Surrogate-model predictions

Ti2O(0001)/K3Bi(0001) junction
functional: surrogate r2SCAN+rVV10
remark: this method failed a lab check: work of separation
work of interfacial separation: 0.9 J/m^2

bcc W(111)/Ba3V2O8(01-12) junction
functional: surrogate r2SCAN+rVV10
remark: this method failed a lab check: work of separation
work of interfacial separation: 1.2 J/m^2

BaZnOS(110)/CdTe(110) junction
functional: surrogate r2SCAN+rVV10
work of interfacial separation: 0.9 J/m^2

F-43m LiZnN(110) on C2/m BaBiO3(111)
functional: surrogate r2SCAN+rVV10
work of interfacial separation: 1.9 J/m^2

SnSe(010) (Cmcm)/CdTe(100) junction
functional: surrogate r2SCAN+rVV10
work of interfacial separation: 0.4 J/m^2

WN(10-10)/NdPt2(111) junction
functional: surrogate r2SCAN+rVV10
work of interfacial separation: 2.4 J/m^2

YSe(100)/FePt(001) junction
functional: surrogate r2SCAN+rVV10
work of interfacial separation: 2.2 J/m^2

Ni3Sn4(100)/BaO(100) junction
functional: surrogate r2SCAN+rVV10
remark: this method failed a lab check: work of separation
work of interfacial separation: 1.5 J/m^2

HfB2(0001)/LaMg(100) junction
functional: surrogate r2SCAN+rVV10
work of interfacial separation: 4 J/m^2

I4/mcm Zr2Ni(101) on P63/mmc WS2(0001)
functional: surrogate r2SCAN+rVV10
remark: this method failed a lab check: work of separation
work of interfacial separation: 1.4 J/m^2

TiSe2(0001)/CaMg2N2(0001) junction
functional: surrogate r2SCAN+rVV10
remark: this method failed a lab check: work of separation
work of interfacial separation: 0.8 J/m^2

Y2C(0001)/Nb5Se4(110) junction
functional: surrogate r2SCAN+rVV10
work of interfacial separation: 1.9 J/m^2

Ru(10-10)/SrZnO2(001) junction
functional: surrogate r2SCAN+rVV10
remark: this method failed a lab check: work of separation
work of interfacial separation: 2 J/m^2

PdSb2(100)/TaSi2(10-10) junction
functional: surrogate r2SCAN+rVV10
work of interfacial separation: 2.1 J/m^2

K(110)/Sc2O3(110) stack
functional: surrogate r2SCAN+rVV10
remark: this method failed a lab check: a work of adhesion's change between two substrates
work of separation (WoS): 0.6 J/m^2

MgAu(110)/BaB2Se6(001) junction
functional: surrogate r2SCAN+rVV10
remark: this method failed a lab check: work of separation
work of interfacial separation: 0.5 J/m^2